Machine-learning estimates, not calculations

| compound | symmetry | system | theory | result |
|---|---|---|---|---|
| bixbyite In2O3 | Ia-3 | nearest-neighbor pair of Si at an In site and P at an In site | surrogate HSE06 | fixed-charge binding energy for P_In(0) + Si_In(+1) → P_In–Si_In(+1) 0.84 eV |
| zinc-blende GaAs | - | substitutional silicon on the arsenic sublattice next to interstitial lithium | ML-predicted HSE06 | fixed-charge binding energy (q = 0) 0.37 eV |
| cubic BAs | F-43m | first-neighbour pair formed by Sn occupying one B site and Mo at a site normally held by B | ML-estimated HSE06 | reaction energy gain for Mo_B(0) + Sn_B(+1) → Mo_B–Sn_B(+1) 0.04 eV |
| rutile SnO2 | P42/mnm | interstitial Li next to an extra, interstitial Mn atom | ML-estimated HSE06 | binding energy evaluated at the valence band's top -1.14 eV |
| 4H-SiC | - | 1NN complex of substitutional Br on the C site with substitutional Pd on the Si site | ML-HSE06 | association energy for Br_C(+3) + Pd_Si(-1) → Br_C–Pd_Si(+2) 2.25 eV |
| alpha-BeO | - | Zn_Be-N_i complex | ML-HSE06 | binding energy (positive if they attract) (Zn_Be(+1) + N_i(+2) → Zn_Be–N_i(+3)) -0.82 eV |
| wurtzite AlN | P63mc | complex of arsenic on the nitrogen site and lithium in place of one aluminum atom | ML-estimated HSE06 | binding energy of the neutral pair 2.94 eV |
| bulk 2H-MoS2 | - | substitutional Sc on the Mo site adjacent to La substituting for Mo | ML-predicted HSE06 | reaction energy gain for La_Mo(-1) + Sc_Mo(-1) → La_Mo–Sc_Mo(-2) -0.05 eV |
| diamond | - | Fe_C substitutional defect adjacent to one K atom in an interstitial position | surrogate HSE06 | charge-neutral pair binding energy 3.75 eV |
| alpha-quartz silicon dioxide | - | oxygen self-interstitial paired with a vanadium interstitial | surrogate HSE06 | binding energy (O(i) (q = -2) + vanadium(i) (q = +1) → (O(i)–vanadium(i)) (q = -1), positive if bound) 3.39 eV |
| In0.5Ga0.5As, with In and Ga in alternate (001) planes (the real alloy is mostly random) | - | nearest-neighbor pair of Ta substituting for In and B on the In site | ML-HSE06 | binding energy (positive if they attract) (B_In(0) + Ta_In(+1) → B_In–Ta_In(+1)) 0.02 eV |
| monoclinic ZrO2 | - | 1NN complex of N at an interstitial site with the Nb-on-Zr substitution | surrogate HSE06 | fixed-charge binding energy (q = +3) -0.24 eV |
| β-Si3N4 | P63/m | B on Si's site next to Nb on Si's site | ML-estimated HSE06 | binding energy with the Fermi level at the valence band's top 0.29 eV |
| α-Al2O3 | - | one Be atom in place of a host Al atom in the first coordination shell of an interstitial O atom | ML-HSE06 | defect-pair binding energy for Be_Al(+1) + O_i(+1) → Be_Al–O_i(+2) 1.21 eV |
| diamond-cubic Ge | - | 1NN complex of the Zn_Ge substitutional defect with the V_Ge defect | surrogate HSE06 | binding energy (attraction positive) for Zn_Ge(-2) + v_Ge(0) → Zn_Ge–v_Ge(-2) 0.99 eV |
| monoclinic HfO2 | P21/c | complex of yttrium on the hafnium site and an extra, interstitial oxygen atom | surrogate HSE06 | binding energy (Fermi level at mid-gap) -0.07 eV |
| wurtzite GaN | - | Na at an interstitial site and a vacancy on the Ga sublattice on neighbouring sites | ML-HSE06 | energy released by the reaction v_Ga(0) + Na_i(+1) → v_Ga–Na_i(+1) 1.01 eV |
| Si-I | - | Co_Si substitutional defect as a nearest neighbour of an interstitial Co atom | ML-HSE06 | binding energy with the Fermi level at mid-gap 0.8 eV |
| rutile GeO2 | - | As at a Ge site paired with interstitial K | estimated HSE06 | binding energy of the pair in charge state 0 0.82 eV |
| monoclinic Ga2O3 | - | nearest-neighbor pair of a F_i interstitial and scandium substituting for gallium | surrogate HSE06 | complex binding energy with E_F at mid-gap 0.59 eV |
| HfZrO4 | Pc | Si on Hf's site next to interstitial Na, an ordered alloy | ML-HSE06 | energy lowering upon pairing, Si_Hf(-2) + Na_i(+1) → Si_Hf–Na_i(-1) 1.11 eV |
| zinc-blende CdTe | - | As on Cd's site next to Cl on Te's site | surrogate HSE06 | neutral complex dissociation energy 1.36 eV |
| zinc-blende ZnS | - | complex of a C_Zn substitution and substitutional hafnium on the zinc sublattice | surrogate HSE06 | charge-neutral pair binding energy 1.6 eV |
| fluorite CeO2 | - | C interstitial with the La-on-Ce substitution as its nearest neighbour | estimated HSE06 | charge-conserving binding energy for La_Ce(-1) + C_i(-1) → La_Ce–C_i(-2) 0.31 eV |